Rough figures, taken from calculations and perturbed at random.

Approximate HSE06 | Be_{Si}–Ge_{Si} in 4H-carborundum (#186) | binding energy of the complex for neutral pair from neutral constituents (energy cost of separating the pair) | 0.16 eV
Method: approximate HSE06; property: binding energy of the complex for neutral pair from neutral constituents (energy cost of separating the pair); structure: Mg_{C}–N_{C} in cubic carbon (#227); value: about 5.5 eV.
System: Sn_{Si}–Oᵢ in α-quartz silicon(IV) oxide (#154); functional: approximate HSE06; binding energy of the complex for neutral pair from neutral constituents (energy cost of separating the pair): about 0.7 eV.
Approximate HSE06 puts the binding energy of the complex for neutral pair from neutral constituents (energy cost of separating the pair) for Lu_{Hf}–Zr_{Hf} in baddeleyite-type hafnium(IV) oxide at about 0.05 eV.
The approximate HSE06 number for the binding energy of the complex for neutral pair from neutral constituents (energy cost of separating the pair) of Cu on Zn's site next to Li on Zn's site in wurtzite ZnO (P63mc) (remark: a level of Li_Zn(0) may be missing; Li_Zn probably holds its hole too weakly here) is about 0.8 eV.
Method: approximate HSE06; property: binding energy of the complex for neutral pair from neutral constituents (energy cost of separating the pair); structure: S_{N}–S_{N} in hexagonal gallium mononitride; value: -0.57 eV.
The approximate HSE06 binding energy of the complex for neutral pair from neutral constituents (energy cost of separating the pair) for B on C's site next to Be on C's site in C (Fd-3m) is about 2.37 eV.
Within approximate HSE06, the binding energy of the complex for neutral pair from neutral constituents (energy cost of separating the pair) for Na_{Ca}–V_{Ca} in alpha-calcium difluoride (remark: the host may rearrange around Na_Ca–v_Ca(0); the host may rearrange around v_Ca(0)) comes to about 0.85 eV.
Approximate HSE06 predicts the binding energy of the complex for neutral pair from neutral constituents (energy cost of separating the pair) for Be on Ga's site next to O on As's site in zinc-blende GaAs (F-43m) to be about 1.12 eV.
